# ML estimates for possibly hypothetical materials (not first-principles results)

half-Heusler TmPtSb, Co-for-Sb substitution | ML-DFT-HSE06 (remark: further charges may be stable; 4f levels left out) | charge-state transition level (0/1-) referenced to the VBM 0.02 eV
Y3IrO6 (No. 148), N-for-O substitution | ML-DFT-HSE06 (remark: further charges may be stable) | charge-state transition level (0/1-) referenced to the VBM 0.87 eV
Cu2ZnSiTe3S (Cm), N on S's site | ML-r2SCAN with HSE06 band edges (remark: further charges may be stable) | charge-state transition level (0/1-) referenced to the VBM 0.02 eV
Ba2Al2Te5 (No. 61), N-for-Te substitution | ML-DFT-HSE06 (remark: further charges may be stable) | charge-state transition level (0/1-) referenced to the VBM 0.42 eV
Sr(NO3)2 (No. 205), Cl-for-O substitution | ML-DFT-HSE06 (remark: further charges may be stable) | charge-state transition level (0/1-) referenced to the VBM 3.06 eV
Fe10Ge3Sb3O24 (Fdd2), interstitial H | ML-DFT-HSE06 (remark: further charges may be stable) | charge-state transition level (0/1-) referenced to the VBM 1.56 eV
Li3TaO4 (No. 15), N-for-O substitution | ML-DFT-HSE06 (remark: further charges may be stable) | charge-state transition level (0/1-) referenced to the VBM 2.02 eV
LiBaAs (No. 187), Te-for-As substitution | ML-r2SCAN+rVV10 with HSE06 band edges (remark: further charges may be stable) | charge-state transition level (0/1-) referenced to the VBM 1.51 eV
As4S3 (No. 62), vacant As site | ML-DD-RSH-CAM (remark: further charges may be stable) | charge-state transition level (0/1-) referenced to the VBM 1.67 eV
BaMg5As4 (No. 164), Li-for-Mg substitution | ML-r2SCAN with HSE06 band edges (remark: further charges may be stable) | charge-state transition level (0/1-) referenced to the VBM 0.00 eV
Ru2OF5 (No. 152), vacant O site | ML-DFT-HSE06 (remark: further charges may be stable) | charge-state transition level (0/1-) referenced to the VBM 1.12 eV
InTaO4 (P2/c), interstitial H | ML-DD-RSH-CAM (remark: further charges may be stable) | charge-state transition level (0/1-) referenced to the VBM 5.97 eV
Ba2Ca(BO3)2 (No. 166), vacant O site | ML-DFT-HSE06 (remark: further charges may be stable) | charge-state transition level (0/1-) referenced to the VBM 5.28 eV
Cu2MgSnS4 (No. 121), Cr-for-Sn substitution | ML-DD-RSH-CAM (remark: further charges may be stable) | charge-state transition level (0/1-) referenced to the VBM 0.97 eV
Ga2Al2As2O9 (No. 55), Mg-for-Al substitution | ML-r2SCAN with HSE06 band edges (remark: further charges may be stable) | charge-state transition level (0/1-) referenced to the VBM 1.35 eV
Ba7Si4SnO17 (No. 225), vacant Ba site | ML-DFT-HSE06 (remark: further charges may be stable) | charge-state transition level (0/1-) referenced to the VBM 0.63 eV